Machine-learning estimates, not calculations

Crystal & Symmetry & Case & Theory & Remark & Result \\
\hline
wurtzite zinc(II) oxide & P6$_{3}$mc & hydrogen in an interstitial position next to a zinc self-interstitial & ML-estimated HSE & - & pairing energy for neutral pair from neutral constituents (> 0 is attractive) -0.23 eV \\
diamond cubic Si & Fd-3m & Sb on Si's site next to Se on Si's site & ML-predicted HSE & shallow levels aren't counted & (+/0) donor level above the valence band 1.02 eV \\
α-quartz silicon dioxide & - & phosphorus-for-silicon substitution next to lithium in an interstitial position & surrogate HSE & - & pairing energy for neutral pair from neutral constituents (> 0 is attractive) 3.88 eV \\
4H-carborundum & - & chlorine-for-carbon substitution next to an oxygen-for-carbon substitution & ML-predicted HSE & shallow levels aren't counted & (3+/2+) triple donor level above the valence band 1.92 eV \\
wurtzite AlN & P63mc & Ge on Al's site next to P on Al's site & estimated HSE & - & pairing energy for Ge$_{\mathrm{Al}}^{•}$ + P$_{\mathrm{Al}}^{×}$ → (Ge$_{\mathrm{Al}}$-P$_{\mathrm{Al}}$)$^{•}$ (> 0 is attractive) 0.38 eV \\
monoclinic zirconium oxide & P2$_{1}$/c & potassium-for-zirconium substitution next to a scandium-for-zirconium substitution & ML-HSE & - & pairing energy for K$_{\mathrm{Zr}}^{•}$ + Sc$_{\mathrm{Zr}}$′ → (K$_{\mathrm{Zr}}$-Sc$_{\mathrm{Zr}}$)$^{×}$ (> 0 is attractive) 0.84 eV \\
ferroelectric orthorhombic hafnium dioxide & - & lithium-for-hafnium substitution next to carbon in an interstitial position & ML-estimated HSE & shallow levels aren't counted & (3-/5-) transition level above the valence band 4.58 eV \\
zircon-type hafnium orthosilicate & - & chlorine-for-oxygen substitution next to a tantalum-for-hafnium substitution & surrogate HSE & shallow levels aren't counted & (3-/4-) transition level above the valence band 7.03 eV \\
molybdenite (molybdenum(IV) sulfide) & P6$_{3}$/mmc & tin-for-molybdenum substitution next to fluorine in an interstitial position & ML-predicted HSE & - & pairing energy for neutral pair from neutral constituents (> 0 is attractive) 0.2 eV \\
CuAu-I ordered InGaAs2 & P-4m2 & As on Ga's site next to Y on In's site, an ordered alloy & surrogate HSE & - & pairing energy for As$_{\mathrm{Ga}}^{•}$ + Y$_{\mathrm{In}}^{×}$ → (As$_{\mathrm{Ga}}$-Y$_{\mathrm{In}}$)$^{•}$ (> 0 is attractive) 0.07 eV \\
beta-gallia & - & arsenic-for-gallium substitution next to an oxygen-on-gallium antisite defect & ML-estimated HSE & shallow levels aren't counted & (2+/+) double donor level above the valence band 2.1 eV \\
monoclinic ordered Hf$_{0.5}$Zr$_{0.5}$O$_{2}$ & Pc & iron-for-hafnium substitution next to a scandium-for-zirconium substitution, modeled as an ordered alloy & estimated HSE & shallow levels aren't counted & (2+/+) double donor level below the conduction band 5.2 eV \\